Estimates, from a fitted model

# ML-estimated highest optical mode frequency [cm⁻¹]; ML-estimated Debye temperature [K]; ML-estimated bulk modulus [GPa]
orthorhombic SrTe2P4 (Pnma) = 457 230 33.3
TiPd3Ni2 = 263 350 188
cubic Ca7LiO8 (Fm-3m) = 454 630 110
SnAl2I6O = 628 110 11.9
KCrGe2O6 = 901 460 89
TlNiF3 (Pm-3m) = 407 330 84
Re1.6Tc0.4O7 = 1126 230 25.7
MoCuBa2O6 = 798 360 113
Bi2Rb3Cl9 = 285 160 15.3
lanthanum dodecaboride = 1088 1000 214
SeCl6 = 458 150 8.6
CPON2Se2Cl5 = 1794 150 8.9
trigonal Cs3Bi2Cl6.7I2.3 (P-3m1) = 261 130 13.6
Ga3PH10C3I10 = 2334 130 9.9
Cs2Hf0.98Re0.02Br6 = 213 120 12.2
PtAl2Rb2 = 387 160 23.6
LiNa2C2N3O5 = 2032 360 27.4
Cr4FeKO6F3 = 733 480 113
K3FeNCl3 = 647 220 21.7
GdAl3Ga4O12 = 813 610 200
AgGeF5 = 699 230 31.6
AgInSCl = 313 180 38.2
PdYRbC2 = 1418 240 57
Au2Rb2Cl6 = 320 130 17.1
AgLaW2O8 = 909 290 97
Sr2H2Cu2HgO6 = 1793 300 70
Sr2Fe0.3Ni0.7TeO6 = 754 410 143
RbPrTe2 = 138 170 27.2
Ga1.92Mg0.08O3 = 771 560 189
holmium oxide bromide = 517 230 46.6
Ge3Br8 = 274 120 9.6
TiFeGd0.93Nd0.07PbO6 = 733 390 140